Surrogate-model predictions

Formula & Space group & Case & Functional & Remark & Result \\
\hline
2H-WSe2 & P63/mmc & Ga on W's site next to Mo on W's site & ML-estimated HSE06 & - & complex binding energy with E_F at mid-gap -0.13 eV \\
wurtzite AlN & P63mc & Ca_Al-Nb_Al pair & surrogate HSE06 & - & binding energy at E_F = the conduction band's bottom -0.12 eV \\
wurtzite GaN & - & O_i interstitial beside Fe at a Ga site & surrogate HSE06 & - & binding energy (positive if they attract) (Fe_Ga(0) + O_i(+1) → Fe_Ga–O_i(+1)) 0.45 eV \\
anatase TiO2 & - & Mo on Ti's site next to interstitial Cu & ML-estimated HSE06 & - & association energy for Mo_Ti(0) + Cu_i(+1) → Mo_Ti–Cu_i(+1) 0.16 eV \\
C & Fd-3m & Ti interstitial in charge state +1, diamond-cubic & ML-predicted r2SCAN & - & energy barrier for diffusion (excluding formation) 1.93 eV \\
SrTiO3 & - & +1 state of diffusing F interstitials, tetragonal & surrogate r2SCAN & - & migration barrier 1.73 eV \\
β-Ga2O3 & C2/m & Li replacing a Ga atom beside In at a Ga site & surrogate HSE06 & shallow levels aren't counted & -1/-2 level, VBM-referenced 1.63 eV \\
monoclinic ZrO2 & P21/c & nearest-neighbour pair of a single Se atom replacing O and substitutional W on the Zr site & ML-predicted HSE06 & shallow levels aren't counted & (-1/-2) level measured from the valence band maximum 5.01 eV \\
alpha-quartz SiO2 & P3221 & first-neighbour pair formed by the Li_i defect and As occupying one Si site & estimated HSE06 & shallow levels aren't counted & thermodynamic 0/-2 level above the valence band 7.29 eV \\
GeO2 & P3121 & migration of interstitial C, α-quartz, charge +4 & surrogate r2SCAN & - & migration energy 1.31 eV \\
4H-SiC & P63mc & Sb on the C sublattice immediately neighbouring Al at a site normally held by Si & ML-predicted HSE06 & - & neutral complex dissociation energy 3.57 eV \\
litharge-type SnO & - & Ta interstitial in the +5 charge state & estimated HSE06 & - & migration barrier 1.51 eV \\